Estimates for ideal, clean interfaces

estimated r2SCAN+rVV10 gives Fm$\bar{3}$m Cu(110)/Ia$\bar{3}$ Dy$_2$O$_3$(110) (remark: this method failed a lab check: work of separation) an ideal work of separation (W$_{sep}$) of 1.6 J m-2.
estimated r2SCAN+rVV10 predicts that Ru(0001) on TiO2(101) (anatase structure) (remark: this method failed a lab check: a work of adhesion's change between two substrates) has a separation work of 1.35 J m-2.
estimated r2SCAN+rVV10 predicts that P-6m2 TaN(10-10) on Imm2 Cu2GeTe3(010) has an ideal work of separation (W$_{sep}$) of 0.48 J m-2.
estimated r2SCAN+rVV10 predicts that I4/mcm CuAl$_2$(101)/Cmcm DyCl$_3$(001) (remark: this method failed a lab check: work of separation) has an ideal work of separation (W$_{sep}$) of 0.38 J m-2.
estimated r2SCAN+rVV10 predicts that P6$_3$mc Ru$_7$B$_3$(11$\bar{2}$0)/Pnnm Pd$_2$B(010) has an ideal work of separation (W$_{sep}$) of 4.24 J m-2.
estimated r2SCAN+rVV10 predicts that P3221 SiO2(10-11) on R-3m KLaO2(10-14) has an ideal work of separation (W$_{sep}$) of 2.01 J m-2.
estimated r2SCAN+rVV10 gives R-3c AlF3(10-14) on Pm-3m KTaO3(110) an ideal work of separation (W$_{sep}$) of 1.51 J m-2.
estimated r2SCAN+rVV10 predicts that Cmcm HfGe$_2$(001)/I4/m Hf$_5$Te$_4$(110) has an ideal work of separation (W$_{sep}$) of 1.73 J m-2.
estimated r2SCAN+rVV10 predicts that Fm$\bar{3}$m Pt(100)/Pm$\bar{3}$m MgAu(111) has an ideal work of separation (W$_{sep}$) of 3.61 J m-2.
estimated r2SCAN+rVV10 predicts that Cmcm LaRh(001) on P63mc PbI2(0001) [4H polytype] (remark: this method failed a lab check: work of separation) has an ideal work of separation (W$_{sep}$) of 0.92 J m-2.
estimated r2SCAN+rVV10 predicts that Pnma CoB(001)/Pn$\bar{3}$m Cu$_2$O(111) (remark: this method failed a lab check: work of separation) has an ideal work of separation (W$_{sep}$) of 2.88 J m-2.
estimated r2SCAN+rVV10 gives Im$\bar{3}$m Mo(111)/P6$_3$/mmc NbSe$_2$(0001) an ideal work of separation (W$_{sep}$) of 2.26 J m-2.
estimated r2SCAN+rVV10 predicts that I4$_1$/amd Sn(100)/P$\bar{6}$m2 LiPd(10$\bar{1}$0) has an ideal work of separation (W$_{sep}$) of 2.54 J m-2.
estimated r2SCAN+rVV10 predicts that P-3m1 Co2AlSi2(0001) on Fm-3m Rh2P(111) has an ideal work of separation (W$_{sep}$) of 3.68 J m-2.
estimated r2SCAN+rVV10 predicts that P6$_3$/mmc Co(0001)/Pnma ZrPtGe(001) has an ideal work of separation (W$_{sep}$) of 3.5 J m-2.
estimated r2SCAN+rVV10 predicts that Al$_3$Sc(111) on top of TaN-ended ε-TaN-type TaN(0001) (remark: this method has passed no lab check, and failed one on pairs that react) has a separation work of 2.68 J m-2.
estimated r2SCAN+rVV10 predicts that I4/m Ti$_5$Se$_4$(100)/P4/mmm FePt(101) has an ideal work of separation (W$_{sep}$) of 2.16 J m-2.
estimated r2SCAN+rVV10 gives Fd$\bar{3}$m Ti$_2$C(100)/Pm$\bar{3}$m PrMg(100) an ideal work of separation (W$_{sep}$) of 2.06 J m-2.
estimated r2SCAN+rVV10 gives RuAl(110) on HfSi2(101) (C49 structure) (remark: this method has passed no lab check, and failed one on pairs that react) a separation work of 3.61 J m-2.
estimated r2SCAN+rVV10 gives Pm$\bar{3}$m YbPd(111)/Fm$\bar{3}$m SrF$_2$(111) (remark: this method failed a lab check: work of separation) an ideal work of separation (W$_{sep}$) of 0.83 J m-2.
estimated r2SCAN+rVV10 predicts that Fm$\bar{3}$m VH$_2$(110)/Pnma LaYO$_3$(100) (remark: this method failed a lab check: work of separation) has an ideal work of separation (W$_{sep}$) of 1.82 J m-2.
estimated r2SCAN+rVV10 gives P63/mmc C(0001) on I4/mmm Gd2BiO2(001) an ideal work of separation (W$_{sep}$) of 1.32 J m-2.
estimated r2SCAN+rVV10 predicts that Pnma TiSi(001)/Fm$\bar{3}$m Cu(110) has an ideal work of separation (W$_{sep}$) of 2.84 J m-2.
estimated r2SCAN+rVV10 gives I4/mmm Mn$_2$Au(110)/I4/mcm Mo$_5$Ge$_3$(110) an ideal work of separation (W$_{sep}$) of 3.15 J m-2.
estimated r2SCAN+rVV10 predicts that I4/mmm SrGa$_4$(103)/Cmcm Pd$_3$Te$_2$(010) has an ideal work of separation (W$_{sep}$) of 1.82 J m-2.
estimated r2SCAN+rVV10 gives Pca2$_1$ CoAsS(010)/I4/mcm AgAuF$_4$(100) an ideal work of separation (W$_{sep}$) of 0.85 J m-2.
estimated r2SCAN+rVV10 predicts that R$\bar{3}$m CaCN$_2$(01$\bar{1}$2)/P4$_2$/ncm AuBr(001) has an ideal work of separation (W$_{sep}$) of 0.26 J m-2.
estimated r2SCAN+rVV10 gives Pm$\bar{3}$m TiRe(110)/Fm$\bar{3}$m SrF$_2$(111) (remark: this method failed a lab check: work of separation) an ideal work of separation (W$_{sep}$) of 0.56 J m-2.
estimated r2SCAN+rVV10 predicts that I4/mmm TiAl$_3$(101)/Fddd RuAl$_2$(111) (remark: this method failed a lab check: work of separation) has an ideal work of separation (W$_{sep}$) of 3.26 J m-2.
estimated r2SCAN+rVV10 predicts that Cmcm YSi(010)/P6$_3$/mmc TaS$_2$(0001) has an ideal work of separation (W$_{sep}$) of 2.35 J m-2.
estimated r2SCAN+rVV10 predicts that Fm$\bar{3}$m Rh(100)/P6/mmm FeSn(0001) has an ideal work of separation (W$_{sep}$) of 4.73 J m-2.
estimated r2SCAN+rVV10 gives Fm$\bar{3}$m Pd(110)/P4/mbm Ta$_3$B$_2$(110) an ideal work of separation (W$_{sep}$) of 5.17 J m-2.